| formula | theory | remark | W_sep [J/m²] |
|---|---|---|---|
| LaOF(100) on a BaSrTi2O6(110) [perovskite (100)] substrate, fit 2 | ML-r²SCAN+rVV10 | this method failed a lab check | 1.76 |
| ε-GaSe(0001) on an YPt3(111) substrate | ML-r²SCAN+rVV10 | this method failed a lab check | 0.95 |
| Fm-3m K2Se(111) on R-3m KPrTe2(10-14) | ML-r²SCAN+rVV10 | this method failed a lab check | 0.36 |
| Pm-3n Nb3Te(110) on P-4m2 AlInAs2(100) [zincblende (110)] | ML-r²SCAN+rVV10 | this method failed a lab check | 3.15 |
| P63/mmc C(0001) on Pnma TiSi(210) | ML-r²SCAN+rVV10 | this method failed a lab check | 0.37 |
| MnAl(001) on a NbP(001) substrate, fit 2 | ML-r²SCAN+rVV10 | this method failed a lab check | 4.01 |
| V2AlC(0001) on a BaNiF6(11-20) substrate | ML-r²SCAN+rVV10 | this method failed a lab check | 4.30 |
| I-42d MgGeP2(110) on Pm-3m Ti3InN(100) | ML-r²SCAN+rVV10 | this method failed a lab check | 2.40 |
| R-3m RbTmS2(0001) on Pmc21 ScAlN2(110) [wurtzite (10-10)] | ML-r²SCAN+rVV10 | this method failed a lab check | 0.29 |
| CaZrO3(001) on a cubic GaN(100) substrate, fit 2 | ML-r²SCAN+rVV10 | this method failed a lab check | 3.09 |
| SrO(100) on an Ag2ZnSnS4(001) substrate | ML-r²SCAN+rVV10 | this method failed a lab check | 0.73 |
| P42/mbc SeO2(100) on P-3m1 Nd2O2Te(0001) | ML-r²SCAN+rVV10 | this method failed a lab check | 0.62 |
| P21/m HfTe3(10-1) on P-4m2 AlInAs2(100) [zincblende (110)] | ML-r²SCAN+rVV10 | this method failed a lab check | 0.45 |
| TaMoN(001) on a Pb2OClF(010) substrate | ML-r²SCAN+rVV10 | this method failed a lab check | 0.62 |
| ThGe(100) on a CuScO2(10-10) substrate | ML-r²SCAN+rVV10 | this method failed a lab check | 1.14 |
| CsAu(110) on a CaMg2As2(0001) substrate | ML-r²SCAN+rVV10 | this method failed a lab check | 0.59 |
| HfSiS(001) on an AlTi4N3(0001) substrate | ML-r²SCAN+rVV10 | this method failed a lab check | 2.85 |
| NdGa2(0001) on an YSe(100) substrate | ML-r²SCAN+rVV10 | this method failed a lab check | 1.59 |
| BaO(100) on a ZnGa2O4(110) substrate | ML-r²SCAN+rVV10 | this method failed a lab check | 0.98 |
| AuZn(110) on a ZrSi2(001) substrate | ML-r²SCAN+rVV10 | this method failed a lab check | 2.25 |
| P42/mnm IrO2(100) on Pm-3m HfRu(100) | ML-r²SCAN+rVV10 | this method failed a lab check | 5.71 |
| Ag5SbS4(010) on a Pd(111) substrate | ML-r²SCAN+rVV10 | this method failed a lab check | 2.08 |
| MgV2O6(001) on a NiSi3P4(100) substrate | ML-r²SCAN+rVV10 | this method failed a lab check | 0.45 |
| TiB(101) on an orthorhombic CaSnO3(001) substrate | ML-r²SCAN+rVV10 | this method failed a lab check | 4.37 |
| TiSi2(010) (Cmcm) on a Cu6Sn5(100) substrate | ML-r²SCAN+rVV10 | this method failed a lab check | 2.33 |
| RuP2(010) on an YMg(111) substrate | ML-r²SCAN+rVV10 | this method failed a lab check | 3.11 |
| P-3m1 Ag2BaS2(0001) on P-6m2 WC(11-20) | ML-r²SCAN+rVV10 | this method failed a lab check | 2.00 |
| Pm-3m TbHg(100) on I41/amd ThSiO4(100) | ML-r²SCAN+rVV10 | this method failed a lab check | 1.66 |
| Ta2AlC(0001) on an AlInP2(112) [zincblende (110)] substrate | ML-r²SCAN+rVV10 | this method failed a lab check | 3.12 |
| cubic HfO2(111) on a BeSiN2(100) substrate | ML-r²SCAN+rVV10 | this method failed a lab check | 2.35 |
| Sb2S3(100) on a LiCl(100) substrate | ML-r²SCAN+rVV10 | this method failed a lab check | 0.18 |
| Ni(100) on a cubic CdSe(100) substrate | ML-r²SCAN+rVV10 | this method failed a lab check | 2.44 |